According to ML-r2SCAN+U, Ga2MnSeO8 (space group Cmmm, no. 65) has an elastic stiffness C33 of 488 GPa.

At the ML-r2SCAN level, Ba6MnSbRu4Pt15 (space group R-3m) shows a SOC-corrected cohesive energy of 5.0 eV/atom.

According to ML-r2SCAN+rVV10, LuIrBa2N (space group P4/mmm, no. 123) has an E_form (SOC) of -0.6 eV/atom.

According to ML-r2SCAN, Pd2Fe7 (space group P-3m1, no. 164) has a ħω_p,min of 5.8 eV.

According to ML-r2SCAN, Cu2ThGeC (space group Cmcm, no. 63) has a volume of 15 Å³ per atom.

According to ML-r2SCAN+rVV10, La3YTe6 (space group R-3) has an upper limit of the phonon spectrum of 189 cm⁻¹.

According to ML-r2SCANh, MnNi2F6 (space group C2/m, no. 12) has a ρ of 4.5 g/cc.

According to ML-r2SCAN, La2Mg4IrCu (space group Amm2) has an elastic stiffness C44 of 22 GPa.

According to ML-r2SCAN shifted to the HSE06 gap, AgTlSi2O6 (space group P-1, no. 2) has a refractive index n in the crystallographic c direction at λ = 589 nm of 1.9.

At the ML-r2SCAN level, Zn3Mn9Ba4K12 (space group R-3m, no. 166) shows a density of states at the Fermi level of 0.6 per eV per atom.

According to ML-r2SCAN, Sc2CuB4O10 (space group P21/c, no. 14) has a Debye temperature Θ_D based on the mean phonon frequency ⟨ω⟩ of 1110 K.

According to ML-r2SCAN, Cr7Sb (space group P-1, no. 2) has an E_coh per atom of 3.3 eV/atom.

At the ML-r2SCAN+SOC level, C10H12BrNO3S (space group P-1, no. 2) shows a band gap E_g including spin-orbit coupling (r2SCAN) of 4.1 eV.

At the ML-r2SCAN level, Pb4Nb9Sm (space group Fmmm, no. 69) shows an ε_2^inter(2 eV) of 24.

According to ML-r2SCAN+rVV10, PdNiIn4S4 (space group R-3m, no. 166) has a volume of 21 Å³ per atom.

At the ML-r2SCAN level, Ba5Ti7AsSe12S4 (space group Immm) shows a smallest principal Drude plasma energy ħω_p of 0.6 eV.